amorphous 49.3Al2O3-35.8MgO-14.9ZrO2 (mol%) / ML-r²SCAN with HSE06's shift (remark: a learned potential made the glass; this method failed a lab check) / predicted Tauc bandgap Eg: 5.59 eV
a-Zn33Si67 / ML-r²SCAN with HSE06's shift (remark: a learned potential made the glass; this method failed a lab check) / predicted Tauc bandgap Eg: 1.38 eV
a-Ge20S33Te47 / ML-r²SCAN with HSE06's shift (remark: a learned potential made the glass; this method failed a lab check) / predicted Tauc bandgap Eg: 0.90 eV
amorphous As20La27S33Se20 / ML-r²SCAN with HSE06's shift (remark: a learned potential made the glass; this method failed a lab check) / predicted Tauc bandgap Eg: 2.11 eV